Learned estimates of DFT results for known or invented materials (not first-principles results):

formula  symmetry  case  functional  remark  (0/1−) defect level above the top of the valence band [eV]
In2O3 (indium(III) oxide)  R-3c  Cl_O  ML-r2SCAN with HSE06 band edges  further charges may be stable  3.25
AgZnInTe3  Cm  Sn_In  ML-r2SCAN+rVV10 with HSE06 band edges  further charges may be stable  0.90
Sr2BiAs3O11  P-1  As_Bi  ML-r2SCAN with HSE06 band edges  further charges may be stable  3.72
CdZnSe2  Cm  Ir_Zn  ML-r2SCAN+rVV10 with HSE06 band edges  further charges may be stable  1.56
Al4TiO8  C2/m  C_O  ML-r2SCAN with HSE06 band edges  further charges may be stable  2.85
Sr3MgNb2O9  Immm  Ti on Nb's site  ML-r2SCAN with HSE06 band edges  further charges may be stable  0.89
Ba4Fe6O13  I-43m  H_i  ML-DFT-HSE06  further charges may be stable  3.19
Ag2InGaSe4  I-4  Ag vacancy  ML-DFT-HSE06  further charges may be stable  0.04
MgSnAs2  I-42d  In_Sn  ML-r2SCAN+rVV10 with HSE06 band edges  further charges may be stable  0.03
Cu3TaTe4 (copper tantalum telluride)  P-43m  C_Te  ML-r2SCAN+rVV10 with HSE06 band edges  further charges may be stable  0.43
PtF4 (platinum tetrafluoride)  Fdd2  Se_F  ML-r2SCAN with HSE06 band edges  further charges may be stable  2.93
Cd3ZnS4  I-42m  v_Zn  ML-r2SCAN+rVV10 with HSE06 band edges  further charges may be stable  1.01
SrCdIn2Se7  I-42m  v_Se  ML-DFT-HSE06  further charges may be stable  1.68
K2PrSbS4  Cm  S_Sb  ML-DFT-HSE06  further charges may be stable; 4f levels left out  0.75
Ba2CdZnS4  I-42m  In_Cd  ML-r2SCAN with HSE06 band edges  further charges may be stable  2.41
Nb2O5 (niobium(V) oxide)  Pnma  W_Nb  ML-DFT-HSE06  further charges may be stable  3.93
ZnSnO3  R-3  Al on Sn's site  ML-r2SCAN with HSE06 band edges  further charges may be stable  1.21
TiO2 (titanium dioxide)  P21/c  Al_Ti  ML-DFT-HSE06  further charges may be stable  0.58
P4Te3Se3  Cm  v_Te  ML-DFT-HSE06  further charges may be stable  0.30
Ge(SeO3)2  Pa-3  N_O  ML-DFT-HSE06  further charges may be stable  2.56
Sr3Ga2P4  C2/c  Cr_Ga  ML-r2SCAN with HSE06 band edges  further charges may be stable  0.81
ZnAl2O4  Imma  Li on Zn's site  ML-r2SCAN with HSE06 band edges  further charges may be stable  1.10
Na5SnAs3  P21/c  v_Na  ML-DFT-HSE06  further charges may be stable  0.11
MgHg2CdS4  I-42m  Ni on Mg's site  ML-DFT-HSE06  further charges may be stable  1.83